Estimated by a model fitted to DFT

With ML-predicted HSE06, we obtain for interstitial C next to interstitial Li in β-Ga2O3 in C2/m (remark: shallow levels aren't counted) a +3/+2 level below the conduction band minimum of 2.14 eV. With estimated HSE06, we obtain for the 1NN complex of substitutional Ta on the Hf site with K substituting for Hf in o-HfO2 in Pca21 (remark: shallow levels aren't counted) a CBM-referenced depth of ε(-2/-3) of 0.87 eV. Calculations on the Li interstitial directly beside a single Mn interstitial in zinc-blende GaAs with ML-predicted HSE06 (remark: shallow levels aren't counted) yield a transition level below conduction band (+2/+1) of 0.75 eV. Calculations on Mn occupying one Zn site as a nearest neighbour of the Cl_O substitutional defect in wurtzite ZnO with estimated HSE06 (remark: shallow levels aren't counted) yield a +2/+1 level below the conduction band minimum of 2.25 eV. Calculations on a defect pair of F substituting for O and an interstitial vanadium atom in α-Al2O3 in R-3c, #167 with ML-predicted hybrid DFT (HSE06) (remark: shallow levels aren't counted) yield a charge-state transition level (+4/+3) under the CBM of 6.24 eV. With ML-estimated HSE06, we obtain for a complex of a W_B substitution and an arsenic vacancy in zinc-blende BAs (remark: shallow levels aren't counted) a +1/0 level below the conduction band minimum of 0.86 eV. Calculations on interstitial C next to a Na atom at an interstitial site in zinc-blende SiGe in F-43m (an ordered alloy) with ML-HSE06 (remark: shallow levels aren't counted) yield a CBM-referenced depth of ε(+1/0) of 0.57 eV. Calculations on a nearest-neighbor pair of an extra, interstitial Mn atom and substitutional Fe on the Zn sublattice in zinc-blende ZnS with ML-estimated HSE06 (remark: shallow levels aren't counted) yield a transition level below conduction band (+3/+2) of 3.26 eV. With ML-HSE06, we obtain for a substitutional vanadium dopant complexed with a monovacancy in diamond-cubic Ge (remark: shallow levels aren't counted) a double acceptor level (-1/-2) below E_c of 0.28 eV. With ML-predicted HSE06, we obtain for Ca substituting for Si next to a V_O vacancy in orthorhombic Si2N2O (remark: shallow levels aren't counted) a E_C − ε(+2/+1) of 6.11 eV.